Compound	Symmetry	Functional	Result
SbTeGa	P63/mmc	ML-r2SCAN	plasma frequency 1.8 eV
ScIrAl	Pnma	ML-r2SCAN	plasma frequency 3.7 eV
Au2Zn2Al	Cmc21, orthorhombic	ML-r2SCAN	plasma frequency 5.9 eV
PtLu2BC	Cmcm, orthorhombic	ML-r2SCAN	plasma frequency 3.9 eV
FeCo2B3Pd3	P4/nmm, tetragonal	ML-r2SCAN	plasma frequency 3.9 eV
TaMnNiPt	Pmmm	ML-r2SCAN	plasma frequency 4.0 eV
Ca3Ge2Si2	C2/m	ML-r2SCAN	plasma frequency 2.9 eV
Ba7Sr4Ca	P3m1, trigonal	ML-r2SCAN	plasma frequency 1.2 eV
Y4P3Se	I4/mmm, tetragonal	ML-r2SCAN	plasma energy in r2SCAN 3.9 eV
Hf4Nb4BiAsC5	P-6, hexagonal	ML-r2SCAN	plasma frequency 3.3 eV
Sr15Mg15Cd2	F-43m, cubic	ML-r2SCAN	plasma frequency 2.2 eV
Ti2YSi3	P4/mbm	ML-r2SCAN, from the Fermi surface	mean plasma frequency 2.6 eV
Mg4Ag3Ga2	C2/m, monoclinic	ML-r2SCAN	plasma frequency 6.4 eV
Ti5Co2NiC5	Pmma, orthorhombic	ML-r2SCAN	plasma frequency 2.3 eV
Cu7Ni16Rh49	P-31m, trigonal	ML-r2SCAN	plasma frequency 4.0 eV
Zr2CoZn16	R3m	ML-r2SCAN	plasma frequency 2.9 eV
Sc3CrPd12	P4/mmm, tetragonal	ML-r2SCAN	plasma frequency 3.4 eV
AcLa3MgAl9	Cmme, orthorhombic	ML-r2SCAN	plasma frequency 2.5 eV
YZrGa2Pd2Rh2	P-1	ML-r2SCAN	plasma frequency 3.5 eV
MgAl4	P-3m1	ML-r2SCAN	plasma frequency 9.4 eV
Sr3Ca4Y7Cu7Pd7	Pm	ML-r2SCAN	plasma frequency 2.6 eV
LaPdZnGe2	I-4m2, tetragonal	ML-r2SCAN	plasma frequency 4.3 eV
AgSn2SeS3	R-3m, rhombohedral	ML-r2SCAN+rVV10	plasma frequency 2.7 eV
Al4Fe2BRh10	Imm2, orthorhombic	ML-r2SCAN	plasma frequency 2.9 eV
Rh3Si	I4/mcm, tetragonal	ML-r2SCAN	plasma frequency 2.9 eV
Mg5Zn6In9Pt5	P-1, triclinic	ML-r2SCAN	plasma frequency 4.6 eV
Y3Sc4Cr4Ni6Mo	Amm2, orthorhombic	ML-r2SCAN	plasma frequency 1.7 eV
ZrSc2MnCr3Co5	R-3, rhombohedral	ML-r2SCAN	plasma frequency 2.2 eV
Sr2Pd4Ge3P	P-4m2, tetragonal	ML-r2SCAN	plasma frequency 4.5 eV
TiRh3Al2	P4/mmm	ML-r2SCAN	plasma frequency 4.2 eV
PdSi4	Ccce, orthorhombic	ML-r2SCAN	plasma frequency 3.8 eV
ZrIrSi	Pnma, orthorhombic	ML-r2SCAN	plasma frequency 3.0 eV